Machine-learning estimates, not calculations

3C-SiC, Co interstitial beside O replacing a C atom | ML-HSE06 (remark: shallow levels aren't counted) | +3/+2 level relative to the VBM 0.73 eV
monoclinic HfO2 in P21/c, Cd occupying one Hf site with Nb substituting for Hf as its nearest neighbour | ML-predicted HSE06 | fixed-charge binding energy (q = -3) -0.31 eV